Output of a DFT surrogate for real and hypothetical materials

| compound | space group | system | method | remark | result |
|---|---|---|---|---|---|
| BaTe | Fm3̄m | fluorine at the tellurium position (F_Te) | ML-HSE06 | further charges may be stable | transition level above valence band (0/-1) 2.61 eV |
| Al(001) on NaCl(001) (rock salt structure) | - | - | ML-r2SCAN+rVV10 with HSE06 band edges | - | electron barrier 3.25 eV |
| MnNi₂GeO₆ | Pna2₁ | - | ML-r2SCAN+U | without LO-TO splitting | highest zone-center phonon frequency 759 cm⁻¹ |
| Zn2Zr3Te5 | I4/mmm | (001) surface | ML-PBEsol | - | work function 4.39 eV |
| a-Ba₀.₆Zr₀.₄O₁.₄/GaN insulator-semiconductor interface | - | - | ML-r2SCAN with hybrid band edges | a learned potential made the glass; this method failed a lab check | electron barrier 1.57 eV |
| YAu contact on GaN (0001) | - | - | ML-r2SCAN | - | interface energy 0.63 J/m² |
| CoDy₅Sb₂ | Pnma | - | ML-r2SCAN | - | resistivity at 300 K 159 μΩ cm |
| amorphous Si54Cr46 oxynitride with 25% N | - | - | ML-r2SCAN | a learned potential made the glass | static dielectric constant 8.5 |
| CaMgB14 | Imma | Al on B's site | ML-r2SCAN with HSE06 band edges | further charges may be stable | transition level above valence band (+1/0) 0.40 eV |
| amorphous Ge38S29Zn24In9 oxide | - | - | ML-r2SCAN+rVV10 | a learned potential made the glass | Young's modulus 56 GPa |
| PtCdF₆ | C2/m | - | ML-r2SCAN+rVV10 | - | formation energy -1.89 eV per atom |
| monolayer WSi₂N₄ on a W (100) electrode | - | - | ML-r2SCAN+rVV10 with HSE06 band edges | this method failed a lab check | electron barrier 0.30 eV |
| InRh₂Lu | Fm3̄m | - | ML-r2SCAN | - | plasma frequency 3.03 eV |
| tetragonal Ga₂Te₅ (101) on top of antifluorite Mg₂Si (110) | - | - | ML-r2SCAN+rVV10 with HSE06 band edges | - | valence offset (film less substrate) -0.68 eV |
| PdAuSi₂ (110) | Pmc2₁ | - | ML-RPBE | - | adsorption energy of O by RPBE -0.61 eV |
| a-Sn₀.₆₆Si₀.₃₄O₂ | - | - | ML-r2SCAN with HSE06's shift | a learned potential made the glass; this method failed a lab check | estimated Tauc gap 3.02 eV |
| Bi₃TbSe₆ | P2₁/m | - | ML-r2SCAN and r2SCAN+rVV10 | - | electronic permittivity 12.0 |
| HfMn₂O₆ | P3̄1m | - | ML-HSE06 | - | electronic permittivity 6.22 |
| Hg0.3125Zn0.5625Mg0.125S/In0.25Ga0.75As0.1875Sb0.8125 on GaAs(110) | - | - | ML-HSE06 + spin-orbit coupling | this method failed a lab check | hole barrier from the first layer into the second -2.26 eV |
| Al₃Sc₂LaLi₂Te₈Se₂ | P1̄ | - | ML-r2SCAN | - | static dielectric constant 15.1 |
| BaLaZnAmO5 | Fmmm | - | ML-r2SCAN | - | hole mass 3.6 m_e |
| ZrGe contact on SiGe (001) | - | - | ML-r2SCAN with HSE06 band edges | this method failed a lab check | electron barrier 0.57 eV |
| junction between Si₁₋ₓGeₓ (x = 0.25) and Si₁₋ₓGeₓ (x = 0.71875) grown on Si(110) | - | - | ML-HSE06 + spin-orbit coupling | this method failed a lab check | hole barrier from the first layer into the second -0.50 eV |
| C₁₂H₁₀Ga₃N₃O | P1̄ | - | ML-r2SCAN+rVV10 | - | mean electron effective mass 5.7 electron masses |